Machine-learning estimates, not calculations

## HfO2 (Pca21), C on O's site next to interstitial Cu
surrogate HSE06 results
pairing energy ((C_O–Cuᵢ)⁵⁺ from C_O⁴⁺ + Cuᵢ¹⁺, positive means attraction): 0.13 eV

## InGaZnO4 (P2/m), Zn on Ga's site next to a vacancy of Zn, an ordered alloy
estimated HSE06 results
pairing energy ((Zn_Ga–Va_Zn)²⁻ from Zn_Ga¹⁻ + Va_Zn¹⁻, positive means attraction): -0.14 eV

## hexagonal GaN, Cl dopant on a N site next to a Hf dopant on a Ga site (Cl_N–Hf_Ga)
estimated HSE06 results
pairing energy ((Cl_N–Hf_Ga)³⁺ from Cl_N²⁺ + Hf_Ga¹⁺, positive means attraction): -1.14 eV

## rhombohedral perovskite LaAlO₃, Ni dopant on a La site next to a Zn dopant on an Al site (Ni_La–Zn_Al)
ML-estimated HSE06 results
pairing energy ((Ni_La–Zn_Al)¹⁻ from Ni_La⁰ + Zn_Al¹⁻, positive means attraction): 0.28 eV

## β-Ga2O3 (C2/m), Sn on Ga's site next to interstitial Ga
ML-estimated HSE06 results
pairing energy (neutral defects, positive means attraction): -0.23 eV

## rutile TiO₂, Zn dopant on a Ti site next to a Cu interstitial (Zn_Ti–Cuᵢ)
ML-predicted HSE06 results
pairing energy ((Zn_Ti–Cuᵢ)¹⁻ from Zn_Ti²⁻ + Cuᵢ¹⁺, positive means attraction): 0.42 eV

## w-AlN, Zn dopant on an Al site next to a Zn dopant on an Al site (Zn_Al–Zn_Al)
ML-predicted HSE06 results
pairing energy ((Zn_Al–Zn_Al)¹⁺ from Zn_Al⁰ + Zn_Al¹⁺, positive means attraction): 0.19 eV

## zinc-blende GaP, Li dopant on a Ga site next to an O dopant on a P site (Li_Ga–O_P)
ML-predicted HSE06 results
pairing energy (Fermi energy at the conduction band edge, positive means attraction): 0.33 eV

## ordered Hf₀.₅Zr₀.₅O₂ (Pc), S dopant on an O site next to a vacant O site (S_O–Va_O), an ordered alloy
ML-estimated HSE06 results
pairing energy ((S_O–Va_O)⁴⁻ from S_O²⁻ + Va_O²⁻, positive means attraction): 0.6 eV

## zinc-blende GaAs (F-43m), F on As's site next to Li on Ga's site
ML-estimated HSE06 results
pairing energy (Fermi energy at mid-gap, positive means attraction): 2.32 eV

## rutile GeO₂ (P4₂/mnm), Sb dopant on a Ge site next to a K interstitial (Sb_Ge–Kᵢ)
surrogate HSE06 results
pairing energy (neutral defects, positive means attraction): -0.24 eV

## α-Al₂O₃ (R-3c), C dopant on an O site next to a Sn dopant on an Al site (C_O–Sn_Al)
surrogate HSE06 results
pairing energy (neutral defects, positive means attraction): 3.95 eV

## wurtzite ZnO, Sc dopant on a Zn site next to a Co interstitial (Sc_Zn–Coᵢ)
estimated HSE06 results
pairing energy ((Sc_Zn–Coᵢ)²⁺ from Sc_Zn¹⁺ + Coᵢ¹⁺, positive means attraction): -0.55 eV

## tetragonal SrTiO3 (I4/mcm), Fe on Ti's site next to a vacancy of Ti
ML-estimated HSE06 results
pairing energy ((Fe_Ti–Va_Ti)¹⁻ from Fe_Ti¹⁻ + Va_Ti⁰, positive means attraction): 0.1 eV

## 2H-WSe2 (P63/mmc), B on W's site next to I on Se's site
ML-predicted HSE06 results
pairing energy ((B_W–I_Se)⁰ from B_W¹⁻ + I_Se¹⁺, positive means attraction): 0.78 eV

## 4H-SiC (P63mc), Cu on Si's site next to interstitial K
ML-HSE06 results
pairing energy ((Cu_Si–Kᵢ)⁰ from Cu_Si¹⁻ + Kᵢ¹⁺, positive means attraction): 1.05 eV